YAg(110) on top of Tl2PtCl6(100) by ML-r2SCAN+rVV10 (remark: this method failed a lab check) => work per unit area to separate the interface into two free surfaces 1.55 J/m^2
CaAl4O7(100) on top of Bi2OS2(001) by ML-r2SCAN+rVV10 (remark: this method failed a lab check) => work per unit area to separate the interface into two free surfaces 0.48 J/m^2
CdCl2(0001) on top of Y2BiO2(001), coincidence cell 3 by ML-r2SCAN+rVV10 (remark: this method failed a lab check) => work per unit area to separate the interface into two free surfaces 1.39 J/m^2
I41/amd Sn(110) on Pnma TiSi(001) by ML-r2SCAN+rVV10 (remark: this method failed a lab check) => work per unit area to separate the interface into two free surfaces 1.78 J/m^2
ScGe2(010) on top of InP(100), coincidence cell 2 by ML-r2SCAN+rVV10 (remark: this method failed a lab check) => work per unit area to separate the interface into two free surfaces 1.99 J/m^2
TiO(20-1) on top of MoSe2(0001), coincidence cell 2 by ML-r2SCAN+rVV10 (remark: this method failed a lab check) => work per unit area to separate the interface into two free surfaces 1.05 J/m^2
IrO2(110) on top of Pt2Si(100) by ML-r2SCAN+rVV10 (remark: this method failed a lab check) => work per unit area to separate the interface into two free surfaces 2.22 J/m^2
TiW(110) [bcc (110)] on top of YGaO3(110) [Pm-3m] by ML-r2SCAN+rVV10 (remark: this method failed a lab check) => work per unit area to separate the interface into two free surfaces 2.95 J/m^2
SrBi2Ta2O9(100) on top of CaNb2O4(011) by ML-r2SCAN+rVV10 (remark: this method failed a lab check) => work per unit area to separate the interface into two free surfaces 1.93 J/m^2
body-centered cubic W(110) on top of CaZrO3(001) by ML-r2SCAN+rVV10 (remark: this method failed a lab check) => work per unit area to separate the interface into two free surfaces 2.10 J/m^2
ZnWO4(110) on top of MgGeAs2(110) by ML-r2SCAN+rVV10 (remark: this method failed a lab check) => work per unit area to separate the interface into two free surfaces 0.91 J/m^2
Cu2ZnSiS4(010) on top of Ca2SnO4(010) by ML-r2SCAN+rVV10 (remark: this method failed a lab check) => work per unit area to separate the interface into two free surfaces 0.93 J/m^2
PrMg2(110) on top of BeS(110) by ML-r2SCAN+rVV10 (remark: this method failed a lab check) => work per unit area to separate the interface into two free surfaces 1.07 J/m^2
P6/mmm ScB2(10-11) on I222 Ag2BaSnSe4(001) by ML-r2SCAN+rVV10 (remark: this method failed a lab check) => work per unit area to separate the interface into two free surfaces 1.45 J/m^2
Sr3As4(110) on top of AgIn5Se8(001) by ML-r2SCAN+rVV10 (remark: this method failed a lab check) => work per unit area to separate the interface into two free surfaces 0.72 J/m^2
ZrSiSe(001) on top of Bi12GeO20(100) by ML-r2SCAN+rVV10 (remark: this method failed a lab check) => work per unit area to separate the interface into two free surfaces 0.38 J/m^2
Pm-3m RbMnF3(100) on Fm-3m Ir2P(100) by ML-r2SCAN+rVV10 (remark: this method failed a lab check) => work per unit area to separate the interface into two free surfaces 1.56 J/m^2
YNiBi(110) on top of Ca2Nb2O7(110) by ML-r2SCAN+rVV10 (remark: this method failed a lab check) => work per unit area to separate the interface into two free surfaces 0.92 J/m^2
NbSi2(0001) on top of Rb2Te(110) by ML-r2SCAN+rVV10 (remark: this method failed a lab check) => work per unit area to separate the interface into two free surfaces 0.76 J/m^2
YPt3(111) on top of In4Sn3O12(001) by ML-r2SCAN+rVV10 (remark: this method failed a lab check) => work per unit area to separate the interface into two free surfaces 2.29 J/m^2
Pnma BaBr2(001) on P4/nmm LaSF(001) by ML-r2SCAN+rVV10 (remark: this method failed a lab check) => work per unit area to separate the interface into two free surfaces 0.45 J/m^2
InI(010) on top of TmOI(001) by ML-r2SCAN+rVV10 (remark: this method failed a lab check) => work per unit area to separate the interface into two free surfaces 0.24 J/m^2
TlBiTe2(10-14) on top of GaP(110) by ML-r2SCAN+rVV10 (remark: this method failed a lab check) => work per unit area to separate the interface into two free surfaces 0.53 J/m^2
Pm-3n W(100) on Fm-3m Pt(111) by ML-r2SCAN+rVV10 (remark: this method failed a lab check) => work per unit area to separate the interface into two free surfaces 5.87 J/m^2
C2/m Nb2Se(100) on P-421m BaSe3(100) by ML-r2SCAN+rVV10 (remark: this method failed a lab check) => work per unit area to separate the interface into two free surfaces 1.58 J/m^2
Ba3GeO(010) on top of Sr3SiO(010) by ML-r2SCAN+rVV10 (remark: this method failed a lab check) => work per unit area to separate the interface into two free surfaces 1.29 J/m^2
tetragonal GeO2(100) on top of t-ZrO2(001) by ML-r2SCAN+rVV10 (remark: this method failed a lab check) => work per unit area to separate the interface into two free surfaces 1.57 J/m^2
Sc2Te3(001) on top of hexagonal CdS(10-10) by ML-r2SCAN+rVV10 (remark: this method failed a lab check) => work per unit area to separate the interface into two free surfaces 0.59 J/m^2
PbI2(0001) on top of SrMg2As2(0001) by ML-r2SCAN+rVV10 (remark: this method failed a lab check) => work per unit area to separate the interface into two free surfaces 0.27 J/m^2
ZrTe2(0001) on top of CuInSe2(110) by ML-r2SCAN+rVV10 (remark: this method failed a lab check) => work per unit area to separate the interface into two free surfaces 0.24 J/m^2
SnO(001) on top of CaMg2N2(0001), coincidence cell 2 by ML-r2SCAN+rVV10 (remark: this method failed a lab check) => work per unit area to separate the interface into two free surfaces 0.44 J/m^2
Fm-3m GeTe(110) on Fd-3m C(100) by ML-r2SCAN+rVV10 (remark: this method failed a lab check) => work per unit area to separate the interface into two free surfaces 2.53 J/m^2